Machine-learning estimates, not calculations

- β-Si3N4 (P6_3/m, no. 176), O(i)-Sc(Si) associate: surrogate hybrid DFT (HSE06) binding energy of the complex (> 0 is attractive) for Fermi level at the conduction band minimum -0.44 eV
- gallium arsenide GaAs, Si(As)-Ba(Ga) associate: ML-predicted hybrid DFT (HSE06) binding energy of the complex (> 0 is attractive) for Fermi level at the valence band maximum 0.78 eV
- monoclinic ZrO2 (P2_1/c, no. 14), Mn(Zr)-F(O) associate: ML-predicted hybrid DFT (HSE06) binding energy of the complex (> 0 is attractive) for F(O)[+] + Mn(Zr)[+] → (F(O)-Mn(Zr))[2+] -0.11 eV
- diamond (C), Fe(i)-Va(C) associate: ML-predicted hybrid DFT (HSE06) binding energy of the complex (> 0 is attractive) for Va(C)[-] + Fe(i)[0] → (Va(C)-Fe(i))[-] 7.22 eV